Estimates for ideal, clean interfaces

| Crystal | Functional | Remark | Ideal work of separation [J/m^2] |
|---|---|---|---|
| TaN(11-20) (P-6m2) covered by hexagonal La(0001) | ML-r²SCAN+rVV10 | - | 3.04 |
| hexagonal BN(0001) covered by cubic LaNi₂(100) | ML-r²SCAN+rVV10 | this method failed a lab check: work of separation | 0.6 |
| Im-3m W(110) on P3121 BiPO4(10-10) | ML-r²SCAN+rVV10 | this method failed a lab check: work of separation | 1.68 |
| Pt(001)/Ta-ended Ta₂N(0001) stack | ML-r²SCAN+rVV10 | this method has passed no lab check, and failed one on pairs that react | 7.04 |
| La(111)/Nb₂C(01−11) stack | ML-r²SCAN+rVV10 | this method has passed no lab check, and failed one on pairs that react | 2.67 |
| tetragonal BaNb₄O₆(001) covered by tetragonal Hf₂Si(001) | ML-r²SCAN+rVV10 | - | 3 |
| trigonal Pr₂O₂Se(0001) covered by t-HfO₂(001) | ML-r²SCAN+rVV10 | - | 1.52 |
| cubic SrTl(110) covered by orthorhombic IrSi(010) | ML-r²SCAN+rVV10 | - | 2.29 |
| monoclinic Cu₂SnS₃(010) covered by tetragonal WSi₂(101) | ML-r²SCAN+rVV10 | this method failed a lab check: work of separation | 1.85 |
| pyrite CuS₂(110) covered by cubic MgAu(110) | ML-r²SCAN+rVV10 | - | 1.39 |
| P-3m1 TiS2(0001) on Fm-3m CaF2(111) | ML-r²SCAN+rVV10 | - | 0.24 |
| Au(001)/LaAlO₃(11−20) stack | ML-r²SCAN+rVV10 | this method failed a lab check: a work of adhesion's change between two substrates | 0.88 |
| K2NiF4-type Ba₂ZrS₄(001) covered by B2 SmRh(110) | ML-r²SCAN+rVV10 | this method failed a lab check: work of separation | 1.31 |
| R32 Ni3S2(21-31) on P63/mcm Ti5Si3(10-10) | ML-r²SCAN+rVV10 | - | 3.47 |
| Pd(001)/ZnF₂(100) stack | ML-r²SCAN+rVV10 | this method has passed no lab check, and failed one on pairs that react | 0.61 |
| rhombohedral La₂GeI₂(0001) covered by cubic ZrMo₂(111) | ML-r²SCAN+rVV10 | this method failed a lab check: work of separation | 0.83 |